Surrogate-model predictions for real and hypothetical materials (not first-principles results)

ML-r²SCAN run on RuTaTe₄ (P2/m, #10) finished: estimated E_gap = 0.00 eV
ML-r²SCAN run on Hf₆GaSb (Pm3̄, #200) finished: estimated E_gap = 0.00 eV
ML-r2SCAN+rVV10 run on Y₂InCa₂ (P4/mbm, #127) finished: estimated E_gap = 0.00 eV
ML-r2SCAN+rVV10 run on Y21In3Si8Bi4Sb12 (Pmc21) finished: estimated E_gap = 0.00 eV
ML-r²SCAN run on HoSnGe (Cmcm, #63) (remark: 4f levels left out) finished: estimated E_gap = 0.00 eV
ML-r2SCAN+D4 run on ordered CuSe₀.₅S₀.₅ (Cmce, #64) finished: estimated E_gap = 0.00 eV
ML-r²SCAN run on Cu₂AgIn (Fm3̄m, #225) finished: estimated E_gap = 0.00 eV
ML-r2SCAN+rVV10 run on CaN₂PSb (P3m1, #156) finished: estimated E_gap = 0.32 eV